Estimated by a model fitted to DFT

hexagonal La2O3 (P-3m1), N on O's site next to S on O's site / ML-estimated HSE06 / binding energy (positive if they attract) (between neutral defects) 0.32 eV